Surrogate-model predictions

According to surrogate r²SCAN+rVV10, Fm-3m CdO(100) on I-43d Bi4Ge3O12(100) has a work of separation of 0.52 J/m².
At the surrogate r²SCAN+rVV10 level, orthorhombic Ti6Ge5 (010) grown on orthorhombic Ca2Sn (001) (remark: this method failed a lab check: work of separation) shows a work of separation of 1.63 J/m².
According to surrogate r²SCAN+rVV10, hexagonal Co (0001) grown on H-phase Ti2AlN (0001) has a work of separation of 5.23 J/m².
At the surrogate r²SCAN+rVV10 level, orthorhombic CaAg (010) grown on TiO2 (100) [P42/mnm] (remark: this method failed a lab check: work of separation) shows a work of separation of 1.59 J/m².
At the surrogate r²SCAN+rVV10 level, cubic HfRu (100) grown on tetragonal CaMoO4 (001) (remark: this method failed a lab check: work of separation) shows a work of separation of 2.74 J/m².
According to surrogate r²SCAN+rVV10, the Ti-terminated CaTiO3 (010) (orthorhombic perovskite structure)–Ni (001) interface (remark: this method failed a lab check: a work of adhesion's change between two substrates) has a work of separation of 1.79 J/m².
According to surrogate r²SCAN+rVV10, orthorhombic Sr3GeO (010) grown on cubic K2SnCl6 (100) has a work of separation of 2.07 J/m².
According to surrogate r²SCAN+rVV10, Fm-3m TbAs(100) on Pm-3n V3Sb(110) has a work of separation of 3.03 J/m².
At the surrogate r²SCAN+rVV10 level, orthorhombic Ag3Sn (001) grown on monoclinic TaSb2 (20-1) shows a work of separation of 1.25 J/m².
At the surrogate r²SCAN+rVV10 level, 1T-PtTe2 (0001) grown on cubic YIr2 (111) shows a work of separation of 2.13 J/m².
At the surrogate r²SCAN+rVV10 level, I41md NbAs(101) on Fd-3m Ge(111) (remark: this method failed a lab check: work of separation) shows a work of separation of 1.76 J/m².
According to surrogate r²SCAN+rVV10, tetragonal FePt (001) grown on cubic LaAlO3 (110) (remark: this method failed a lab check: work of separation) has a work of separation of 1.85 J/m².
At the surrogate r²SCAN+rVV10 level, cubic MgAl2O4 (100) grown on cubic CaF2 (110) shows a work of separation of 1.54 J/m².
At the surrogate r²SCAN+rVV10 level, rhombohedral Ni3S2 (01-12) grown on orthorhombic PdS2 (001) (remark: this method failed a lab check: work of separation) shows a work of separation of 1.36 J/m².
According to surrogate r²SCAN+rVV10, Pnma LaYO3(100) on Fm-3m RbH(110) has a work of separation of 0.77 J/m².
At the surrogate r²SCAN+rVV10 level, Pm-3m YPt3(100) on Fm-3m ScS(100) shows a work of separation of 2.89 J/m².
According to surrogate r²SCAN+rVV10, R-3m SnSb2Te4(0001) on R-3 ZnTiO3(0001) has a work of separation of 0.42 J/m².
At the surrogate r²SCAN+rVV10 level, P-3m1 SiTe2(0001) on P21/c Pt5Se4(001) shows a work of separation of 0.63 J/m².
According to surrogate r²SCAN+rVV10, Cmcm ScSi(010) on P21/m TiS3(10-1) (remark: this method failed a lab check: work of separation) has a work of separation of 1.68 J/m².
According to surrogate r²SCAN+rVV10, cubic BaSnO3 (110) grown on cubic ThO2 (110) has a work of separation of 1.52 J/m².
At the surrogate r²SCAN+rVV10 level, delafossite PtCoO2 (0001) grown on cubic PrB6 (111) shows a work of separation of 4.81 J/m².
At the surrogate r²SCAN+rVV10 level, P2/c YTaO4(010) on R-3m Sr2NI(0001) shows a work of separation of 0.25 J/m².
According to surrogate r²SCAN+rVV10, cubic CuI (100) grown on cubic ZnGa2O4 (100) has a work of separation of 0.9 J/m².
At the surrogate r²SCAN+rVV10 level, tetragonal NbP (101) grown on cubic Li2Se (110) (remark: this method failed a lab check: work of separation) shows a work of separation of 1.25 J/m².
At the surrogate r²SCAN+rVV10 level, orthorhombic AlGaN2 (010) [wurtzite (10-10)] grown on orthorhombic Ca2Si (001) shows a work of separation of 1.64 J/m².
At the surrogate r²SCAN+rVV10 level, rhombohedral RbHoS2 (10-14) grown on cubic SnTe (111) shows a work of separation of 0.45 J/m².
According to surrogate r²SCAN+rVV10, cubic LaRu2 (100) grown on hexagonal NbB2 (0001) has a work of separation of 4.41 J/m².
At the surrogate r²SCAN+rVV10 level, matlockite-type BaHBr (001) grown on tetragonal RbN3 (001) shows a work of separation of 0.42 J/m².
According to surrogate r²SCAN+rVV10, Pm-3m ScPt3(111) on R-3m Cs2O(0001) (remark: this method failed a lab check: work of separation) has a work of separation of 0.71 J/m².
At the surrogate r²SCAN+rVV10 level, hexagonal Sc5Ge3 (10-11) grown on SnSe (100) [Pnma] (remark: this method failed a lab check: work of separation) shows a work of separation of 1.42 J/m².
According to surrogate r²SCAN+rVV10, cubic ZrN (100) grown on cubic LaZn (100) has a work of separation of 2.13 J/m².
According to surrogate r²SCAN+rVV10, monoclinic TaAs2 (20-1) grown on trigonal BaMg2As2 (10-11) (remark: this method failed a lab check: work of separation) has a work of separation of 0.82 J/m².